The following values are all machine-learning estimates of the named functional's results, rather than calculations or measurements. Some random noise has been added.

Q: What is the ML-estimated DFT-HSE06 incremental binding energy (separate cluster and interstitial minus the combined complex, all neutral) for a vacancy with four B on neighbouring lattice sites in α-germanium with the hafnium interstitial attached? A: 5.7 eV.
Here the segregation energy per atom (most stable interface position minus a position inside the semiconductor) for indium on the Si sublattice at the buried interface of NbS (relaxed from COD 1539266)-covered Si(001) (remark: an idealized interface) is given by ML-estimated DFT-r2SCAN as about -2.6 eV.
When a vacancy of Ge next to S on Ge's site in zinc-blende SiGe (F-43m, an ordered alloy) is treated with ML-estimated DFT-HSE06, the E_bind (neutral defects, positive = bound) is 2.45 eV.
Turning to Be on In's site next to Ti on In's site in bixbyite In2O3 (Ia-3), the ML-estimated DFT-HSE06 pair binding energy for neutral defects (positive = bound) amounts to about 2.58 eV.
ML-estimated DFT-r2SCAN | an interface between amorphous Al2Ti2O7 and Si(001) containing one fluorine atom in an interstitial position (remark: an idealized interface; a learned potential made the glass) | segregation energy (negative when the best interface site is more stable than a site inside the semiconductor) | -1.48 eV
Modelling Au(001)/Pd2Si(0001) with phosphorus at 13.8 atoms per nm² between film and substrate (remark: not checked against measurements) with ML-estimated DFT-r2SCAN, one finds that the relaxed work of separation (cost per unit area of detaching the film, with the impurity on the more favourable face) is about 1.1 J m⁻².
Our ML-estimated DFT-HSE06 estimate of the association energy (positive if bound) for neutral pair from neutral constituents for a Bᵢ-Cd_Si pair in zinc-blende SiGe (F-43m, an ordered alloy) is 1.3 eV.
Based on ML-estimated DFT-HSE06, the association energy (positive means attraction) for neutral pair from neutral constituents for chromium replacing germanium paired with sodium replacing silicon (Cr_Ge–Na_Si) in zinc-blende SiGe (an ordered alloy) is estimated at 1.9 eV.
Estimated relaxed work of separation (cost per unit area of detaching the film, with the impurity on the more favourable face) for the Au(111)/C49-structured TiSi2(111) interface after the addition of 13.6 atoms/nm² of fluorine (remark: not checked against measurements) (ML-estimated DFT-r2SCAN): 0.3 J m⁻².
The table lists the ML-estimated DFT-r2SCAN dopant segregation energy (best interface site relative to the semiconductor interior, negative if the interface is preferred) for the Ir/Ge(001) interface with a single indium atom replacing Ge (remark: an idealized interface) as -1.3 eV.
We report the ML-estimated r2SCAN+rVV10 work of adhesion (energy per area to part the interface into relaxed surfaces, leaving the impurity where the energy is lower) for Al(001) on NaF(110) with carbon at 3/4 monolayer coverage where the two meet (remark: this method failed a lab check: a work of adhesion's change between two substrates) as 0.9 J m⁻².
